A machine-learned model estimated all of the following values to approximate the stated functional; they are not calculations or measurements. Some random noise has been added.

Result for Sn on the Si sublattice sitting between the Yb film and the Si(111) surface (remark: an idealized interface), estimated r2SCAN level, segregation energy per atom (most stable interface position minus a position inside the semiconductor): 0.0 eV.
The table lists the estimated r2SCAN+rVV10 work of separation (relaxed separated slabs minus the joined interface, per unit area, with the impurity on its preferred side) for the Cd(0001)/B-ended aluminium diboride-type ZrB2(0001) interface with Cl at 9.6 atoms per nm² (remark: this method has passed no lab check, and failed one on pairs that react) as about 0.4 J/m2.
With the estimated r2SCAN functional, the interfacial segregation energy (energy at the preferred interface site, taking the semiconductor interior as zero) for Se substituting for Ge at the plane of contact between Ni2Si and Ge(001) (remark: an idealized interface) works out to -2.6 eV.
For Fe2P-type Pd2Si(11-21) coated with Os(0001), with 3.8 atoms/nm² of O at the boundary (remark: not checked against measurements), the relaxed work of separation (cost per unit area of detaching the film, with the impurity on the more favourable face) expected from estimated r2SCAN is 2.4 J/m².
Within the estimated r2SCAN approximation, the relaxed interfacial work of separation for Be(0001) on MgF2(101) (rutile structure) with a sheet density of 1.4e15 H atoms per cm² trapped beneath the film (remark: not checked against measurements) takes the value about 0.1 J/m2.
Checked the estimated HSE06 complex binding energy (sum of the two neutral formation energies minus that of the neutral pair) for a pair of adjacent defects in rutile TiO2 comprising Br at a site normally held by O and an extra Nb atom between lattice sites and got -0.5 eV.
The interfacial work of separation (both surfaces relaxed, impurity retained by the one that binds it more strongly) that estimated r2SCAN assigns to Sc2O3(110) (bixbyite structure) coated with NiAl(110), with N at a coverage of 3/4 ML at the boundary (remark: not checked against measurements) is about 0.45 J/m2.
Estimated HSE06 puts the neutral complex binding energy for the nearest-neighbour configuration of the Cr_Ge substitutional defect and Sb at a site normally held by Ge in SiGe at about 1.3 eV.
